Throughout this document, values are a machine-learned model's estimates of what the named functional would produce, not calculations or measurements. Some random noise has been added.

The short answer is that the ML-predicted HSE06 pair binding strength (energy by which the neutral pair lies below its separate neutral constituents) for an extra Hf atom between lattice sites in the first coordination shell of an extra Ni atom between lattice sites in SiGe, ordered as zinc blende (the real alloy is random) is 1.5 eV.
In this work, the pairing energy (isolated neutral defects minus neutral pair, positive if bound) for an interstitial Co atom and an interstitial Pt atom in adjacent positions in the SiGe, ordered as zinc blende (the real alloy is random) lattice at the ML-predicted HSE06 level is about 0.9 eV.
In ML-predicted HSE06, the pair binding energy (neutral charge states, negative if unbound) associated with the Hf-on-Ge substitution with vanadium at an interstitial site as its nearest neighbour in SiGe, ordered as zinc blende (the real alloy is random) is 1.33 eV.
The predicted interstitial detachment energy (cost of moving the added interstitial far from the cluster, all species neutral) for the complex formed when an interstitial Pd atom joins a dopant-vacancy complex of composition S4V in silicon, using ML-predicted HSE06, is 1.0 eV.
Q: What is the ML-predicted HSE06 binding energy (cost of moving the two defects far apart, all species neutral) for the first-neighbour pair formed by one C atom in place of a host Si atom and a single Y atom replacing Si in Si? A: 1.8 eV.
The total complex binding energy (summed formation energies of the neutral constituents minus that of the neutral cluster) for a cluster of two Sb and one C substituted next to a vacancy in Si, according to ML-predicted HSE06, is 3.7 eV.
Our ML-predicted HSE06 estimate of the complex binding energy (sum of the two neutral formation energies minus that of the neutral pair) for Cu on the Ge sublattice and the Sb-on-Ge substitution in adjacent positions in the SiGe lattice is 1.0 eV.
For the interstitial trapping energy (energy before capture minus energy after, neutral charge states throughout) for interstitial Co attached to a vacancy whose nearest neighbours include four Ge in Si, the ML-predicted HSE06 value is 3.3 eV.
Entry for In at a site normally held by Si with substitutional Ru on the Si site as its nearest neighbour in SiGe, ordered as zinc blende (the real alloy is random): ML-predicted HSE06 complex binding energy (sum of the two neutral formation energies minus that of the neutral pair) = 0.2 eV.
Evaluating the binding energy for an extra B atom between lattice sites adjacent to Ta on the Si sublattice in silicon (remark: all defects neutral) with ML-predicted HSE06 gives 2.4 eV.
Q: What is the ML-predicted HSE06 interstitial detachment energy (cost of moving the added interstitial far from the cluster, all species neutral) for the AlV complex in germanium after capturing interstitial O? A: about 2.3 eV.
With ML-predicted HSE06, the binding energy (neutral pair relative to its separate neutral parts, positive if bound) for the nearest-neighbour pair of a single Sc interstitial and one In atom in place of a host Si atom in Si (Fd-3m) is 1.9 eV.
If you need the overall binding energy for a vacancy decorated with four Zn on adjacent substitutional sites in silicon (remark: all defects neutral), ML-predicted HSE06 gives 7.4 eV.
At the ML-predicted HSE06 level, the binding energy of the added interstitial for interstitial Cl attached to the MgV complex in germanium (remark: all defects neutral) is 2.74 eV.
With the ML-predicted HSE06 functional, the interstitial trapping energy for an interstitial Pd atom bound to the Bi2V complex in silicon (remark: all defects neutral) works out to about 2.2 eV.
For one Nb atom in an interstitial position attached to the vacancy-centred Al4V cluster in Si, the capture energy (drop in energy on adding one neutral interstitial to the neutral cluster) at the ML-predicted HSE06 level of theory is 1.6 eV.
